# Machine-learning estimates for possibly hypothetical materials (not simulated directly)

## HfLaN(01$\bar{1}$1) in P3m1
ML-r2SCAN results
r2SCAN E$_{ad}$(OH): -2.80 eV

## Pt(001)/TaSi$_{2}$(0001) interface
ML-r2SCAN+rVV10 results
remark: this method failed a lab check
W$_{sep}$: 5.43 J/m2

## O$_{4}$ScTa in I4$_{1}$md
ML-r2SCAN results
predicted E$_{g}$: 3.60 eV

## ordered Cs$_{0.75}$K$_{0.25}$Au in Pbcm
ML-r2SCAN results
electronic part of the relative permittivity (ε$_{el}$): 6.16

## O$_{5}$VZn in Pnma
ML-r2SCAN+rVV10 results
remark: without LO-TO splitting
maximum zone-center phonon frequency (no LO-TO splitting): 1301 cm^-1

## C2/m Nb2Se(001) on F-43m GeC(110)
ML-r2SCAN+rVV10 with HSE06 band edges results
remark: this method failed a lab check
electron Schottky barrier: 0.95 eV

## Ag$_{2}$Rb$_{2}$Se$_{4}$Th in C2/m
ML-r2SCAN+rVV10 results
electron band mass: 0.65 m0

## In$_{5}$S$_{3}$Sb$_{3}$(010) in Pc
ML-r2SCAN+rVV10 results
ionisation energy: 5.28 eV

## In$_{0.125}$Ga$_{0.875}$Sb/In$_{0.5}$Ga$_{0.5}$As heterostructure (substrate: InP(001))
ML-HSE06 + SOC results
remark: this method failed a lab check
band offset VBM(In$_{0.125}$Ga$_{0.875}$Sb) − VBM(In$_{0.5}$Ga$_{0.5}$As): 0.90 eV

## Bi$_{4}$Li$_{3}$Sc$_{2}$Te$_{12}$Tl$_{3}$ in C2/m
ML-r2SCAN results
ε$_{∞}$ (r2SCAN): 15.1

## AsS$_{4}$Zr$_{6}$(30$\bar{3}$1) in P$\bar{6}$2m
ML-r2SCAN results
vacuum work function: 3.44 eV

## monolayer BiOBr on PdTe2
ML-r2SCAN+rVV10 with HSE06 band edges results
remark: this method failed a lab check
electron Schottky barrier: -0.07 eV

## Hf$_{4}$Mg$_{3}$Si$_{20}$ in Pm$\bar{3}$n
ML-r2SCAN, quasi-harmonic to first order results
r²SCAN orientation-averaged coefficient of linear thermal expansion at 300 K: 8.9 10⁻⁶/K

## Si$_{0.65625}$Ge$_{0.34375}$/Zn$_{0.9375}$Cd$_{0.0625}$Se heterostructure (substrate: AlAs(001))
ML-HSE06 + SOC results
remark: this method failed a lab check
band offset CBM(Zn$_{0.9375}$Cd$_{0.0625}$Se) − CBM(Si$_{0.65625}$Ge$_{0.34375}$): 0.29 eV

## MgOSr$_{3}$(310) in Pm$\bar{3}$m
ML-r2SCAN+rVV10 results
vacuum work function: 2.72 eV

## K$_{3}$PbPu$_{3}$S$_{8}$ in Fddd
ML-r2SCAN+rVV10 results
plasma frequency ω$_{p}$: 0.37 eV

## amorphous Si43Y32Al25 oxynitride with 20% N
an ML model of a learned potential results
mass density (ρ): 3.62 g/cm^3

## LuO$_{6}$Ra$_{2}$Ru in P2$_{1}$
ML-r2SCAN results
incompressibility: 142 GPa

## ZnGa2HfN4 in P-31m
ML-r2SCAN results
static relative permittivity: 31.9

## RbSbSiS4 in P21/m, (10-1) surface, from the bulk band edges
ML-r2SCAN results
ionisation energy: 5.12 eV

## Cu(110)/1L ZrS$_{2}$
ML-r2SCAN+rVV10 results
ideal work of separation (unrelaxed): 1.32 J/m2

## AsCoNdO$_{5}$ in P$\bar{1}$
ML-r2SCAN+U and HSE06 results
electronic part of the relative permittivity (ε$_{el}$): 3.56

## Cmcm NiB(111)/P4$_{3}$2$_{1}$2 SiO$_{2}$(001)
ML-r2SCAN+rVV10 with HSE06 band edges results
remark: this method failed a lab check
electron Schottky barrier: 3.75 eV

## ScO$_{1.09}$N$_{0.27}$ deposited on SiGe$_{3}$
ML-r2SCAN with hybrid band edges results
remark: a learned potential made the glass; this method failed a lab check
electron tunneling barrier: 1.87 eV